# Surrogate-model predictions for possibly hypothetical materials

Calculations on a (100)-oriented surface of monoclinic dysprosium cobalt germanide (Dy₃Co₂Ge₄) [C2/m, no. 12] with an ML model of the study of adsorption in HSE06+D4 (starting from r2SCAN's structures) yield an adsorption energy ΔE_H calculated with HSE06+D4 of -1.03 eV.
Calculations on the (310) orthorhombic intermetallic La₃Mg₄Sn₄ surface [Immm, no. 71] with an ML model of the study of adsorption in HSE06 (starting from r2SCAN+rVV10's structures) yield an energy of adsorption of CO from the Heyd–Scuseria–Ernzerhof (HSE06) functional of -1.10 eV.
With an ML model of the study of adsorption in HSE06 (starting from r2SCAN's structures), we obtain for the (110) surface of Zr5Ga2Sb [I4/mcm] an energy of adsorption of OH from the Heyd–Scuseria–Ernzerhof (HSE06) functional of -2.49 eV.
Calculations on a (101)-oriented surface of orthorhombic gallium cobalt germanide (GaCoGe) [Pnma, no. 62] with ML-RPBE yield a C adsorption energy (RPBE) of 2.86 eV.
With ML-r2SCAN, we obtain for the (001) tetragonal N₂Ni₉Si₄ surface [I4̄2m, no. 121] a CO adsorption energy using the regularized-restored SCAN (r²SCAN) functional of -1.28 eV.
Calculations on the (122) orthorhombic intermetallic Ti₄FeRu surface [Amm2, no. 38] with ML-BEEF-vdW, on RPBE's structures yield a BEEF-vdW-computed energy of adsorption for CO of -2.82 eV.
Calculations on the (100) surface of Cu2NiPSe4 [I-4] with ML-RPBE yield a H adsorption energy (RPBE) of -0.05 eV.
Calculations on a (101)-oriented surface of monoclinic yttrium gallium antimonide (Y₄GaSb) [C2/c, no. 15] with ML-RPBE yield a H adsorption energy (RPBE) of -1.00 eV.
Calculations on a (110)-oriented surface of tetragonal scandium tantalum molybdenum nitride (Sc₆Ta₂Mo₂N₉) [P4/mbm, no. 127] with ML-RPBE yield a N adsorption energy (RPBE) of -1.11 eV.
With ML-RPBE, we obtain for a (001)-oriented surface of tetragonal strontium calcium tin telluride (SrCa₂SnTe₄) [P4/mmm, no. 123] a H adsorption energy (RPBE) of 1.36 eV.
Calculations on a (101)-oriented surface of orthorhombic titanium selenide (Ti₂Se) [Pnma, no. 62] with ML-r2SCAN yield a ΔE_F* (r2SCAN) of -2.92 eV.
Calculations on a (100)-oriented surface of tetragonal chromium boride (Cr₅B₃) [I4/mcm, no. 140] with ML-RPBE yield a Cl adsorption energy (RPBE) of -2.11 eV.
Calculations on the (102) tetragonal intermetallic Sc₃Cu₂Ga surface [P4/mmm, no. 123] with ML-RPBE yield an O adsorption energy (RPBE) of -2.73 eV.
With ML-BEEF-vdW, on RPBE's structures, we obtain for the (110) orthorhombic intermetallic Pt₅Pd₃ surface [Cmmm, no. 65] an adsorption energy ΔE_H calculated with the BEEF-vdW functional of -0.41 eV.
Calculations on a (001)-oriented surface of tetragonal calcium platinum arsenide (CaPt₃As) [P4/nmm, no. 129] with ML-RPBE yield a H adsorption energy (RPBE) of -0.52 eV.
With ML-RPBE, we obtain for the (110) monoclinic As₂Si surface [C2/m, no. 12] a H adsorption energy (RPBE) of 0.56 eV.